Surrogate-model predictions for known or invented materials (not calculations):

monolayer BiOBr on NbSe2
functional: ML-r²SCAN+rVV10 with HSE06 band edges
remark: this method failed a lab check
electron barrier: 0.9 eV

SrHf(PO4)2 (P-3)
functional: ML-hybrid DFT (HSE06)
predicted band gap: 6.8 eV

triclinic C8H8OS2 (P-1)
functional: ML-r²SCAN and r²SCAN+rVV10
static permittivity: 4.2

La16Ni7PbIr8O48 (P-1)
functional: ML-r²SCAN+U
shear modulus: 55 GPa

film of NdSe(100) on MgO(100), lattice match 2
functional: ML-r²SCAN+rVV10 with HSE06 band edges
remark: this method failed a lab check; 4f levels left out
electron barrier: 2.5 eV

orthorhombic ZrRhTe4 (Pmn2_1)
functional: ML-DFT (r2SCAN)
resistivity at 300 K: 110 μΩ cm

Ba(110) on TaN-ended TaN(0001) (ε-TaN structure)
functional: ML-r²SCAN+rVV10
remark: this method failed a lab check
work of separation: 2.4 J/m²

junction between InAs and Al0.25Ga0.75As0.9375Sb0.0625, coherently strained to (110)-oriented InP
functional: ML-HSE06 with spin–orbit coupling
remark: this method failed a lab check
electron barrier from the first layer into the second: 0.3 eV

amorphous Ta13.2Nb6.9Zr5.1Hf4.8O70
functional: ML-r²SCAN+rVV10
remark: a learned potential made the glass
Young's modulus: 98 GPa

iron-cobalt-zirconium glass (53 at.% Fe, 31 at.% Co and 16 at.% Zr)
functional: ML-DFT (r2SCAN)
remark: a learned potential made the glass; the modulus is about 15% above a fully relaxed glass's
Young's modulus: 134 GPa

SrZn (P63/mmc)
functional: ML-DFT (r2SCAN)
energy of formation: -0.2 eV per atom

Sc2InBi9O18 (P3m1)
functional: ML-hybrid DFT (HSE06)
predicted band gap: 2.8 eV

ZrZn2Pd3 (Pm-3m), (111) surface
functional: ML-DFT (PBEsol)
work function: 4.5 eV

monoclinic Mg3Sb2 (C2/m), Sb-site C (C_Sb)
functional: ML-r²SCAN with HSE06 band edges
remark: further charges may be stable
transition level above valence band (0/-1): 0.0 eV

CuBSe2(101)/CaO(100) junction, lattice match 2
functional: ML-r²SCAN+rVV10 with HSE06 band edges
valence offset (film less substrate): 1.6 eV

orthorhombic Zn3Mg3Ge8 (Immm), (010) surface
functional: ML-DFT (r2SCAN)
surface energy: 0.6 J/m²

RuRhAl2 (P-4m2)
functional: ML-DFT (r2SCAN)
shear modulus: 122 GPa

orthorhombic Er2SrS4 (Pnma), (302) surface, from the bulk band edges
functional: ML-DFT (r2SCAN)
remark: 4f levels left out
ionization potential: 5.7 eV

BaPd3Sn (F-43m)
functional: ML-DFT (r2SCAN)
remark: without LO-TO splitting
top optical phonon: 192 cm⁻¹

Sr8Au23TaO32 (Imm2), (105) surface
functional: ML-DFT (r2SCAN)
surface energy: 0.8 J/m²

BaO(100)/Dy2O3(110) junction
functional: ML-r²SCAN+rVV10 with HSE06 band edges
remark: 4f levels left out
valence offset (film less substrate): 0.9 eV

triclinic CrIn2F6 (P-1)
functional: ML-hybrid DFT (HSE06)
electronic permittivity: 3.0

Fm-3m Rh2P(111) on P63/mmc MoSe2(0001)
functional: ML-r²SCAN+rVV10 with HSE06 band edges
remark: this method failed a lab check
electron barrier: 0.6 eV

tetragonal SnCuS4 (I4_122), neutral S vacancy (V_S), at the S-rich extreme
functional: ML-r²SCAN+U
defect formation energy: 0.3 eV

AuIn2(111)/1L-PtSe2 junction
functional: ML-r²SCAN+rVV10 with HSE06 band edges
remark: this method failed a lab check
electron barrier: 0.8 eV

orthorhombic EuCsSiS4 (P2_12_12_1), neutral Cs vacancy (V_Cs), at the Cs-rich extreme
functional: ML-r²SCAN+rVV10
defect formation energy: 4.4 eV

tetragonal InGaP2 (P-4m2), (112) surface
functional: ML-DFT (r2SCAN)
surface energy: 0.8 J/m²

monoclinic NiSr5O6 (C2/m), (131) surface, from the bulk band edges
functional: ML-r²SCAN+U
ionization potential: 3.8 eV

amorphous Hf89Zn8Si3 oxide
functional: ML-r²SCAN+rVV10
remark: a learned potential made the glass
formation energy: -3.6 eV/atom

film of Pb(100) on SrBi2Ta2O9(100)
functional: ML-r²SCAN+rVV10 with HSE06 band edges
remark: this method failed a lab check
electron barrier: 0.5 eV

Nb4Cu6Ir3 (I4/m), (100) surface
functional: ML-DFT (r2SCAN)
work function: 4.4 eV

triclinic AlMg2BaLiSi3O10F2 (P1)
functional: ML-DFT (r2SCAN)
bulk modulus: 77 GPa